| crystal | symmetry | case | theory | remark | result |
|---|---|---|---|---|---|
| Zn2SiO4 | Pnma | Cl on O's site, in the growth that favours it most | ML-r2SCAN with HSE06 band edges | further charges may be stable | formation energy (charge -1, Fermi level at VBM) 7.53 eV |
| Rb₅VFe₂O₈ | R3m, #160 | - | ML-r2SCAN+U+rVV10 shifted to the HSE06 gap | - | direct absorption edge (α = 10 μm⁻¹) 4.53 eV |
| BiMg16Si7O31F | Cm | - | ML-r²SCAN | - | C66 75.1 GPa |
| Ga₂TiIn | P2₁/m, #11 | - | ML-r²SCAN | - | plasmonic figure of merit −ε′/ε″ at 633 nm 0.01 |
| Na2Ag2GeSe4 | P2/c | - | ML-r2SCAN+rVV10 shifted to the HSE06 gap | - | refractive index nc at 589 nm 2.86 |
| SrRe₄Rh | F4̄3m, #216 | - | ML-r²SCAN | - | visible transmittance T_vis at a film thickness of 10 nm 13.1 % |
| LaNiPdP2 | P4/nmm | - | ML-r²SCAN | - | plasmonic figure of merit −ε′/ε″ at 633 nm 0.00 |
| ScTi₈Sn₂O₂₀ | Pm, #6 | - | ML-r2SCAN+U and HSE06 | - | magnitude of dh 6.73 pC/N |
| BaV₃S₈ | P1̄, #2 | - | ML-r2SCAN+U | - | Debye temperature (ΘD) 264 K |
| K (110)/Zr-terminated CaZrO₃ (010) | - | - | ML-r2SCAN+rVV10 | - | interfacial distance 2.12 Å |
| Y₅PtAl₄ | P6̄2m, #189 | - | ML-r²SCAN | - | average elastic wave velocity vm 2.93 km/s |
| TaIr₂ | Fd3̄m, #227 | - | ML-r²SCAN | - | reflectivity for light of wavelength 550 nm 60.6 % |
| La3Zr3Cu6Ni32 | P-4m2 | - | ML-r²SCAN | - | Re εr at 633 nm wavelength -5.2 |
| CrRhIr₃ | Cm, #8 | - | ML-r²SCAN | - | density of states at the Fermi level 0.81 per eV per atom |
| UFe₆Ge₅ | I4/m, #87 | - | ML-r²SCAN | - | E_coh per atom 4.49 eV atom⁻¹ |
| Ca2IrTe | R3m | - | ML-r2SCAN+rVV10 | - | elastic anisotropy index Aᵁ 1.99 |